Surrogate-model predictions

ML-estimated r2SCAN+rVV10 predicts that TiSe(10-10) with a Co2AlSi2(11-20) overlayer has a work of separation of 1.67 J/m^2. ML-estimated r2SCAN+rVV10 predicts that Im-3m Fe(100) on F-43m CuBr(100) (remark: this method failed a lab check: work of separation) has a work of separation of 1.37 J/m^2. ML-estimated r2SCAN+rVV10 predicts that Os(0001) on top of Pd2Si(0001) (Fe2P structure) (remark: this method has passed no lab check, and failed one on pairs that react) has a work of separation of 3.83 J/m^2. ML-estimated r2SCAN+rVV10 predicts that P6/mmm MgB2(10-11) on P63/mmc NiSb(10-10) has a work of separation of 1.31 J/m^2. ML-estimated r2SCAN+rVV10 gives AlTi4N3(0001) with a Mo2N(100) overlayer a work of separation of 4.74 J/m^2. ML-estimated r2SCAN+rVV10 gives BaAg5(11-21) with an YRh2(100) overlayer a work of separation of 2.39 J/m^2. ML-estimated r2SCAN+rVV10 predicts that ZnRh2O4(100) with a Cu3Au(100) overlayer (remark: this method failed a lab check: work of separation) has a work of separation of 2.46 J/m^2. ML-estimated r2SCAN+rVV10 predicts that Pb3O4(100) with a MgTe2(100) overlayer has a work of separation of 0.74 J/m^2. ML-estimated r2SCAN+rVV10 gives Ag2BaSnS4(001) with a Ta2Se3(10-1) overlayer (remark: this method failed a lab check: work of separation) a work of separation of 0.37 J/m^2. ML-estimated r2SCAN+rVV10 gives Im-3m Cs(110) on R3m GeTe(11-20) (remark: this method failed a lab check: work of separation) a work of separation of 0.76 J/m^2. ML-estimated r2SCAN+rVV10 gives Ir4Si5(001) with a TiSi2(010) [Cmcm] overlayer a work of separation of 3.65 J/m^2. ML-estimated r2SCAN+rVV10 predicts that PbS(100) with a TlCl(100) overlayer has a work of separation of 0.27 J/m^2. ML-estimated r2SCAN+rVV10 predicts that Pm-3m Ca3SnO(100) on P42/mmc PtS(101) has a work of separation of 1.65 J/m^2. ML-estimated r2SCAN+rVV10 gives LiCl(100) with a cubic HfO2(111) overlayer a work of separation of 0.33 J/m^2. ML-estimated r2SCAN+rVV10 gives LaCuOS(102) with a FeCo(110) overlayer (remark: this method failed a lab check: work of separation) a work of separation of 1.64 J/m^2. ML-estimated r2SCAN+rVV10 gives Cu(001) on top of YB-terminated YB2(11−21) (aluminium diboride structure) (remark: this method has passed no lab check, and failed one on pairs that react) a work of separation of 2.82 J/m^2. ML-estimated r2SCAN+rVV10 gives TcP3(100) with a SrBiO3(011) overlayer a work of separation of 1.73 J/m^2. ML-estimated r2SCAN+rVV10 predicts that Fd-3m C(110) on I4/mmm Ba2HfS4(001) has a work of separation of 0.91 J/m^2. ML-estimated r2SCAN+rVV10 predicts that SrGa4(103) with an Al(100) overlayer has a work of separation of 1.51 J/m^2. ML-estimated r2SCAN+rVV10 predicts that P63/mmc Ta2GaC(0001) on R-3m RbLaSe2(0001) (remark: this method failed a lab check: work of separation) has a work of separation of 0.48 J/m^2. ML-estimated r2SCAN+rVV10 gives SrSn2As2(0001) with a Cu(111) overlayer a work of separation of 1.31 J/m^2. ML-estimated r2SCAN+rVV10 predicts that Ba2MgWO6(111) with a Ta2Ni(211) overlayer (remark: this method failed a lab check: work of separation) has a work of separation of 1.99 J/m^2. ML-estimated r2SCAN+rVV10 predicts that Cmcm CaAg(010) on Fd-3m ScNi2(110) has a work of separation of 2.15 J/m^2. ML-estimated r2SCAN+rVV10 predicts that Bi2OS2(001) with a cubic CdS(110) overlayer has a work of separation of 0.48 J/m^2. ML-estimated r2SCAN+rVV10 gives RbErO2(10-14) with an Al(111) overlayer (remark: this method failed a lab check: work of separation) a work of separation of 0.89 J/m^2. ML-estimated r2SCAN+rVV10 predicts that NdSe(100) with a Cu6Sn5(110) overlayer has a work of separation of 1.42 J/m^2. ML-estimated r2SCAN+rVV10 gives Im-3m Nb(110) on I-42m Zr3GeO8(101) (remark: this method failed a lab check: work of separation) a work of separation of 2.54 J/m^2. ML-estimated r2SCAN+rVV10 gives ZnO(11-20) with a TlCl(110) overlayer a work of separation of 0.62 J/m^2. ML-estimated r2SCAN+rVV10 gives cubic CdS(111)A with a Nb2GaC(0001) overlayer (remark: this method failed a lab check: work of separation) a work of separation of 3 J/m^2. ML-estimated r2SCAN+rVV10 predicts that Zn(0001) on top of Ta2C(0001) (anti-CdI2 structure) (remark: this method has passed no lab check, and failed one on pairs that react) has a work of separation of 3.4 J/m^2. ML-estimated r2SCAN+rVV10 gives NbPd3(001) with a Ti5Se4(110) overlayer a work of separation of 2.08 J/m^2. ML-estimated r2SCAN+rVV10 predicts that RuSi(100) with a MgSe2(100) overlayer has a work of separation of 1.67 J/m^2.